Calculated results with some random noise added

W migration by the interstitial mechanism in Si (Fd-3m) (diamond-cubic, charge 0) was studied in approximate r²SCAN (remark: At the highest saddle the closed shell isn't the lowest electronic state; If the spin changes on the way, to 2 unpaired electrons, the barrier in r2SCAN could be as low as 2.33 eV; If the spin changes on the way, to 2 unpaired electrons, the barrier in HSE06 could be as low as 2.27 eV; If the spin changes on the way, to 4 unpaired electrons, the barrier in r2SCAN in the smaller cell could be as low as 2.49 eV), where its ΔE_m for 3D migration equals 2.47 eV.
Diffusion of interstitial Si in fluorite-type CaF2 (q = +4) was studied in approximate HSE06 (remark: 8 of the search's elastic bands or relaxations gave no result, which could hide a lower path; r2SCAN's barrier changed by -0.53 eV from the smaller supercell to the larger, so it may not be converged in the cell's size; Not every hop of the path was converged in the final supercell; The lowest form's or the saddle's largest moves, in the smaller cell and then in HSE06, add up to over 0.8 Å, so HSE06's value is less sure), where its ΔE_m for 3D migration equals 1.92 eV.
Within approximate r²SCAN, vacancy-mediated Cl diffusion on the O sublattice in corundum Al2O3 (q = +3) is found to have a ΔE_m for 3D migration of 2.04 eV.
Be migration by the interstitial mechanism in ZnO (P63mc) (wurtzite, charge +2) was studied in approximate HSE06, where its E_m in the (0 0 1) plane equals 0.53 eV.
Diffusion of interstitial Si in tetragonal SrTiO3 (q = +4) was studied in approximate r²SCAN, where its ΔE_m for 3D migration equals 1.27 eV.
Within approximate HSE06, diffusion of interstitial C in zinc-blende BN (q = 0) is found to have a ΔE_m for 3D migration of 1.6 eV.
Within approximate r²SCAN, diffusion of interstitial Mn in wurtzite AlN (q = +2, unpaired electrons: 5) is found to have an E_m in the (0 0 1) plane of 0.99 eV.
Within approximate r²SCAN, diffusion of interstitial Zr in orthorhombic YF3 (q = +4) (remark: The lowest form's or the saddle's largest moves, in the smaller cell and then in HSE06, add up to over 0.8 Å, so HSE06's value is less sure) is found to have a barrier to migration in the [0 1 0] direction of 1.16 eV.
Within approximate HSE06, diffusion of interstitial K in bulk 2H-WSe2 (q = +1) (remark: r2SCAN's barrier changed by -0.31 eV from the smaller supercell to the larger, so it may not be converged in the cell's size) is found to have an E_m in the (0 0 1) plane of 1.41 eV.
Diffusion of interstitial Ge in diamond-cubic C (q = 0, unpaired electrons: 2) was studied in approximate HSE06 (remark: If the spin changes on the way, to 0 unpaired electrons, the barrier in r2SCAN could be as low as 7.22 eV, or lower if opposite spins part; If the spin changes on the way, to 0 unpaired electrons, the barrier in HSE06 could be as low as 7.20 eV, or lower if opposite spins part), where its ΔE_m for 3D migration equals 8.07 eV.
Within approximate HSE06, Br migration by the interstitial mechanism in SnO2 (P42/mnm) (rutile, charge -1) (remark: In r2SCAN a form with the displaced host atom further from the guest, or the host further rearranged, lies up to 0.5 eV below the lowest compact form) is found to have a barrier to migration in the [0 0 1] direction of 0.5 eV.
As migration by the interstitial mechanism in InGaZnO4 (P2/m) (ordered crystalline, charge +3) was studied in approximate r²SCAN, where its barrier to migration in the [0 1 0] direction equals 1.27 eV.